Rough figures, taken from calculations and perturbed at random.

For In0.8125Al0.1875As0.3125P0.6875/InP on InP(001), the conduction band offset E_c(InP) − E_c(In₀.₈₁₂₅Al₀.₁₈₇₅As₀.₃₁₂₅P₀.₆₈₇₅) at the approximate HSE06 with spin–orbit coupling level of theory is about -0.18 eV.
Approximate r²SCAN+rVV10 with HSE06 band edges puts the barrier height Φ_Bp for ML Bi₂Se₃ contacted by WSi₂(110) (remark: the sheet didn't stay whole; this method failed a lab check: a barrier's change between two contacts, against spectra) at 1.7 eV.
The charge-state transition level (+/0) referenced to the VBM that approximate PBE0 assigns to Si on Ge's site next to Y on Ge's site in alpha-quartz GeO2 (P3121) (remark: Si_Ge–Y_Ge can rearrange into a lower defect; the host may rearrange around Si_Ge–Y_Ge(+1)) is about 1.5 eV.
In approximate r²SCAN+rVV10, the work of separation (WoS) associated with AlGaAs₂(100) (P-4m2) [zincblende (110)] deposited on SrHfO₃(001) (Pnma) is about 2.39 J/m^2.
For vacancy-assisted diffusion of substitutional Sc on Al sites in wurtzite aluminium nitride (No. 186, -3 charge state), the energy at the top of the highest solute-atom jump at the approximate r²SCAN level of theory is about 1.24 eV.
At the approximate HSE06 level, the metastable charge-state transition level (2-/3-) under the CBM for a defect pair of a substitutional Al impurity at the Hf site and a substitutional Ca impurity at the Hf site in monoclinic hafnium(IV) oxide (No. 14) is 3.9 eV.
For the ΔE_seg per defect for the Cu Σ5(310) GB with interstitial C (site 1) and S substituting for Cu at the small-volume site, the approximate r²SCAN (Ansatz, relaxing) value is -0.42 eV.
Approximate r²SCAN with HSE06 band edges puts the barrier height Φ_Bp for the AlP(001)/Rh₂Ge interface (remark: this method failed a lab check: a barrier's change between two contacts on one III–V crystal; this method failed a lab check: a barrier's change between two nitrides or other such compounds on Si or Ge) at about 1.94 eV.
For Zn₀.₃₇₅Mg₀.₆₂₅S₀.₅Te₀.₅/Al₀.₂₅Ga₀.₇₅P₀.₂₅Sb₀.₇₅ on a (110) InP substrate (remark: this method failed a lab check: barrier for electrons), approximate HSE06 with spin–orbit coupling gives the conduction band offset E_c(Al₀.₂₅Ga₀.₇₅P₀.₂₅Sb₀.₇₅) − E_c(Zn₀.₃₇₅Mg₀.₆₂₅S₀.₅Te₀.₅) as -0.20 eV.
The approximate r²SCAN+rVV10 with HSE06 band edges result for the valence band offset E_v(LaGaO₃) − E_v(Cr₂O₃) of a LaGaO₃(110) (Pnma)/Cr₂O₃(01-12) (R-3c) junction is -1.55 eV.
If approximate r²SCAN+rVV10 with HSE06 band edges is used for a LaInO₃(110) (Pnma)/GeO₂(10-10) (P3₁21) junction, the resulting conduction band offset E_c(LaInO₃) − E_c(GeO₂) is about 0.7 eV.
